Machine-learning estimates for real and hypothetical materials.

Compound & Method & Areal energy density of the interface [J m-2] \\
\hline
Be2Fe/Ga2AsP(110) contact & ML-DFT (r2SCAN) & 1.94 \\